Surrogate-model predictions

crystal, theory, work of separation (WoS) [J m⁻²]
Pt3Si(10-1) (C2/m)/W(100) (Im-3m) interface, estimated r2SCAN+rVV10, 5.2
MoS2(0001) (R3m)/SrSe(100) (Fm-3m) interface, estimated r2SCAN+rVV10, 0.3